# Neural-network predictions for possibly hypothetical materials (not calculations)

Task: estimate the ML-r²SCAN + SOC result for RbEuV2O7 (P-1).
Answer: conduction-band spin-splitting constant α 0.000 eV Å

Task: estimate the ML-r²SCAN + SOC result for sodium mercury oxide (NaHgO) (C2/m, No. 12).
Answer: conduction-band spin-splitting constant α 0.000 eV Å

Q: What does ML-r²SCAN + SOC give for Al₃Te₂SeF₃ (P3, No. 143)?
A: The conduction-band spin-splitting constant α is 0.163 eV Å.

Task: estimate the ML-r²SCAN + SOC result for Sn5H8P4O6 (P-1).
Answer: conduction-band spin-splitting constant α 0.000 eV Å

Task: estimate the ML-r²SCAN + SOC result for Cs3ScSe5S4 (P4/nbm).
Answer: conduction-band spin-splitting constant α 0.000 eV Å

Q: What does ML-r²SCAN + SOC give for MgIn2Se2S2 (R-3m)?
A: The conduction-band spin-splitting constant α is 0.000 eV Å.

Q: What does ML-r²SCAN + SOC give for Te2H8N4O4Se (P-1)?
A: The conduction-band spin-splitting constant α is 0.000 eV Å.

Q: What does ML-r²SCAN + SOC give for barium erbium gold telluride (BaErAuTe₃) (Pnma, No. 62)?
A: The conduction-band spin-splitting constant α is 0.000 eV Å.

Task: estimate the ML-r²SCAN + SOC result for ordered Br₀.₅Cl₀.₅O₃ (C2/c, No. 15).
Answer: conduction-band spin-splitting constant α 0.000 eV Å

Task: estimate the ML-r²SCAN + SOC result for cesium lithium indium phosphide (Cs₂LiInP₂) (Ibam, No. 72).
Answer: conduction-band spin-splitting constant α 0.000 eV Å

Task: estimate the ML-r²SCAN + SOC result for Al8ZnCdSe14 (I4/mmm).
Answer: conduction-band spin-splitting constant α 0.000 eV Å

Task: estimate the ML-r²SCAN + SOC result for indium ytterbium bromide (InYbBr₃) (Pm3̄m, No. 221).
Answer: conduction-band spin-splitting constant α 0.000 eV Å

Q: What does ML-r²SCAN + SOC give for C₄F₆N₄O₄ (P1̄, No. 2)?
A: The conduction-band spin-splitting constant α is 0.000 eV Å.

Task: estimate the ML-r²SCAN + SOC result for Ac₂Rb₂O₂SeS (P4mm, No. 99).
Answer: conduction-band spin-splitting constant α 0.074 eV Å

Q: What does ML-r²SCAN + SOC give for C₁₂H₂₄Br₂FeN₂₄S₆ (P1̄, No. 2)?
A: The conduction-band spin-splitting constant α is 0.000 eV Å.

Q: What does ML-r²SCAN + SOC give for NaGa(TeO4)2 (C2/m)?
A: The conduction-band spin-splitting constant α is 0.000 eV Å.